Properties predicted by machine learning for possibly hypothetical materials (not first-principles results)

[ML-DD-RSH-CAM] NH4GdP4O12 [C2/c, #15], N antisite on the H site (remark: further charges may be stable): (-/0) defect level above the top of the valence band = 6.42 eV
[ML-HSE06] ScSb5O14 [P-1, #2], O antisite on the Sb site (remark: further charges may be stable): (-/0) defect level above the top of the valence band = 2.09 eV
[ML-r²SCAN+rVV10 with HSE06 band edges] Cs2Te3 [Cmc21, #36], N-for-Te substitution (remark: further charges may be stable): (-/0) defect level above the top of the valence band = 1.13 eV
[ML-HSE06] SmMoO4Br [C2/m, #12], O vacancy (remark: further charges may be stable; 4f levels left out): (-/0) defect level above the top of the valence band = 2.89 eV
[ML-DD-RSH-CAM] indium antimonide [P63mc, #186], Zn-for-In substitution (remark: further charges may be stable): (-/0) defect level above the top of the valence band = 0.00 eV
[ML-HSE06] Ag2Al2Se3S [C2, #5], Co-for-Al substitution (remark: further charges may be stable): (-/0) defect level above the top of the valence band = 0.46 eV
[ML-HSE06] AgZn3InS5 [P1, #1], Au-for-Zn substitution (remark: further charges may be stable): (-/0) defect level above the top of the valence band = 0.80 eV
[ML-r²SCAN with HSE06 band edges] Sr6Mg8Cd2O17 [I-4m2, #119], Li-for-Mg substitution (remark: further charges may be stable): (-/0) defect level above the top of the valence band = 0.72 eV